Formula & Symmetry & Case & Functional & Remark & Result \\
\hline
ZnH2C4O4 & C2/c & Fe on Zn's site & an ML model of the study of a defect (r²SCAN, against HSE06's band edges) & further charges may be stable & E_form (mid-gap Fermi level, growth conditions favoring the defect) 0.77 eV \\
Ce2YPaO8 & I-4m2 & interstitial Cl & an ML model of the study of a defect (r²SCAN, against HSE06's band edges) & further charges may be stable & E_form (mid-gap Fermi level, growth conditions favoring the defect) 4.80 eV \\
KErO₂ (potassium erbium oxide) & R-3m & H at an interstitial site, in the growth that favours it most & ML-r²SCAN with HSE06 band edges & further charges may be stable & formation energy ΔEf with the Fermi level at the center of the bandgap 1.41 eV \\
PbMg₂Se₃ (lead magnesium selenide) & Cm & Se self-interstitial, in the growth that favours it most & ML-r²SCAN+rVV10 with HSE06 band edges & further charges may be stable & formation energy ΔEf with the Fermi level at the center of the bandgap 1.29 eV \\
YVRh₂Sb₂ (yttrium vanadium rhodium antimonide) & Pmn2₁ & substitutional Zr impurity at the Y site, in the growth that favours it most & ML-r²SCAN with HSE06 band edges & further charges may be stable & formation energy ΔEf with the Fermi level at the center of the bandgap 0.26 eV \\
ordered CdTe₀.₇₅S₀.₂₅ & Pmn2₁ & Na at an interstitial site & an ML model of the study of a defect (r²SCAN, against HSE06's band edges) & further charges may be stable & E_form (mid-gap Fermi level, growth conditions favoring the defect) 0.10 eV \\
Cu₂HgGeTe₄ & I-42m & missing Hg atom, in the growth that favours it most & ML-r²SCAN+rVV10 with HSE06 band edges & further charges may be stable & formation energy ΔEf with the Fermi level at the center of the bandgap 0.79 eV \\
ordered Ba₀.₅Ca₀.₅Se & P4/nmm & substitutional Y impurity at the Ba site, in the growth that favours it most & ML-r²SCAN+rVV10 with HSE06 band edges & further charges may be stable & formation energy ΔEf with the Fermi level at the center of the bandgap -0.57 eV \\
Li₈N₂Te & I4₁md & missing Li atom, in the growth that favours it most & ML-r²SCAN with HSE06 band edges & further charges may be stable & formation energy ΔEf with the Fermi level at the center of the bandgap 0.28 eV \\
Cs₃Ti₃Cu₂AgS₉ & P-1 & substitutional Ba impurity at the Cs site, in the growth that favours it most & ML-r²SCAN with HSE06 band edges & further charges may be stable & formation energy ΔEf with the Fermi level at the center of the bandgap 0.94 eV \\
magnesium methanide & Fm-3m & substitutional Li impurity at the Mg site, in the growth that favours it most & ML-r²SCAN with HSE06 band edges & further charges may be stable & formation energy ΔEf with the Fermi level at the center of the bandgap 0.59 eV \\
BaCaSn intermetallic & Pnma & substitutional Y impurity at the Ca site, in the growth that favours it most & ML-r²SCAN with HSE06 band edges & further charges may be stable & formation energy ΔEf with the Fermi level at the center of the bandgap -0.13 eV \\